Estimated by a model fitted to DFT

We ran surrogate HSE06 on As on Hf's site next to interstitial Co in monoclinic HfO2 [P21/c] and found that its complex binding energy for As_{Hf}′′′ + Co_{i}′ -> (As_{Hf}–Co_{i})′′′′ (> 0 is attractive) is 1.03 eV.